Learned estimates of DFT results for known or invented materials (not first-principles results):

non-crystalline Mo₃₅Nb₂₀Co₁₅B₃₀ (at.%) was studied in ML-r²SCAN (remark: a learned potential made the glass; the modulus is about 15% above a fully relaxed glass's), where its Young's modulus equals 225 GPa.

Within ML-r2SCAN+rVV10, monolayer bismuth oxybromide contacted by iron(110) is found to have an unrelaxed W_sep of 0.6 J/m².

Within ML-r²SCAN, non-crystalline Fe₆₉B₂₅C₆ (at.%) (remark: a learned potential made the glass) is found to have a formation energy per atom of 0.1 eV atom⁻¹.

Within ML-r2SCAN+rVV10, U3(BO3)2Cl12 (R-3) is found to have a predicted band gap of 1.7 eV.